Calculated results with some random noise added

{"formula": "sapphire (alumina)", "case": "Be_Al", "xc": "approximate HSE", "(0/+) defect level above the top of the valence band [eV]": 1.11}
{"formula": "ferroelectric orthorhombic hafnium oxide", "case": "N_O", "xc": "approximate HSE", "remark": "the host may rearrange around N_O(+7); N_O(+7) may not be converged; the host may rearrange around N_O(+5); N_O(+5) may not be converged", "(5+/7+) defect level above the top of the valence band [eV]": 0.93}